| Compound | Symmetry | Functional | High-frequency relative permittivity |
|---|---|---|---|
| Ca3LaTi3Bi2IO13 | P-1 | ML-r²SCAN | 5.15 |
| K3Ho2Br9 | R-3c, #167 | ML-HSE | 2.98 |
| C29H29NO8S2 | P1, #1 | ML-HSE | 2.71 |
| Ca8Sc4Nb3IrO24 | Cm, #8 | ML-HSE | 4.48 |